# ML estimates

ML-r²SCAN run on C7H7N3O3 [Pmn21] (remark: without LO-TO splitting) finished: highest phonon wavenumber at q = 0 (without LO–TO splitting) = 3267 1/cm
ML-r²SCAN+U run on Fr3Mn2CoMoO12 [P-3] (remark: without LO-TO splitting) finished: highest phonon wavenumber at q = 0 (without LO–TO splitting) = 892 1/cm
ML-r²SCAN+rVV10 run on SnTe2 [I-42d] (remark: without LO-TO splitting) finished: highest phonon wavenumber at q = 0 (without LO–TO splitting) = 195 1/cm
ML-r²SCAN run on La2W3O12 [C2/c] (remark: without LO-TO splitting) finished: highest phonon wavenumber at q = 0 (without LO–TO splitting) = 965 1/cm
ML-r²SCANh run on CaIn2F8 [P21/c] (remark: without LO-TO splitting) finished: highest phonon wavenumber at q = 0 (without LO–TO splitting) = 574 1/cm
ML-HSE run on Y2CoCrO6 [P21/c] (remark: without LO-TO splitting) finished: highest phonon wavenumber at q = 0 (without LO–TO splitting) = 684 1/cm
ML-r²SCAN+rVV10 run on ZrZn3CdSe8 [P1] (remark: without LO-TO splitting) finished: highest phonon wavenumber at q = 0 (without LO–TO splitting) = 283 1/cm
ML-r²SCAN run on Y3NS3 [Pnma] (remark: without LO-TO splitting) finished: highest phonon wavenumber at q = 0 (without LO–TO splitting) = 611 1/cm
ML-r²SCANh run on K2CdGeO4 [Pmn21] (remark: without LO-TO splitting) finished: highest phonon wavenumber at q = 0 (without LO–TO splitting) = 779 1/cm
ML-PBE0 run on BaTiTeO6 [P312] (remark: without LO-TO splitting) finished: highest phonon wavenumber at q = 0 (without LO–TO splitting) = 704 1/cm
ML-r²SCAN+U run on Cr4Cu3NiPt4O16 [P4122] (remark: without LO-TO splitting) finished: highest phonon wavenumber at q = 0 (without LO–TO splitting) = 680 1/cm
ML-r²SCAN+U run on Ni2GeF8 [C2/m] (remark: without LO-TO splitting) finished: highest phonon wavenumber at q = 0 (without LO–TO splitting) = 662 1/cm
ML-r²SCANh run on Li2Mg2ZnSiN4 [P-1] (remark: without LO-TO splitting) finished: highest phonon wavenumber at q = 0 (without LO–TO splitting) = 864 1/cm
ML-r²SCAN+rVV10 run on Zr4H20C16S7N4O [P1] (remark: without LO-TO splitting) finished: highest phonon wavenumber at q = 0 (without LO–TO splitting) = 3465 1/cm
ML-r²SCANh run on YSe3O9 [Cc] (remark: without LO-TO splitting) finished: highest phonon wavenumber at q = 0 (without LO–TO splitting) = 952 1/cm
ML-r²SCAN+rVV10 run on HfP4PtO12F4 [Pnnm] (remark: without LO-TO splitting) finished: highest phonon wavenumber at q = 0 (without LO–TO splitting) = 1286 1/cm
ML-r²SCAN run on BaSO4 [Fdd2] (remark: without LO-TO splitting) finished: highest phonon wavenumber at q = 0 (without LO–TO splitting) = 1168 1/cm
ML-r²SCAN run on Bi2Mo3O10(TeO3)2 [C2/c] (remark: without LO-TO splitting) finished: highest phonon wavenumber at q = 0 (without LO–TO splitting) = 929 1/cm
ML-PBEsol+U run on KBaSr3Cd2Sb5 [P63/m] (remark: without LO-TO splitting) finished: highest phonon wavenumber at q = 0 (without LO–TO splitting) = 168 1/cm
ML-r²SCANh run on LaAl2N3 [Pnma] (remark: without LO-TO splitting) finished: highest phonon wavenumber at q = 0 (without LO–TO splitting) = 839 1/cm
ML-r²SCAN run on MgAl2Si2 [P-3m1] (remark: without LO-TO splitting) finished: highest phonon wavenumber at q = 0 (without LO–TO splitting) = 375 1/cm
ML-r²SCAN+rVV10 run on C2H2SiO4 [P43212] (remark: without LO-TO splitting) finished: highest phonon wavenumber at q = 0 (without LO–TO splitting) = 3076 1/cm
ML-r²SCAN run on pyrochlore Er2Hf2O7 (remark: without LO-TO splitting) finished: highest phonon wavenumber at q = 0 (without LO–TO splitting) = 803 1/cm
ML-r²SCAN run on BiRhRuO6 [P42nm] (remark: without LO-TO splitting) finished: highest phonon wavenumber at q = 0 (without LO–TO splitting) = 683 1/cm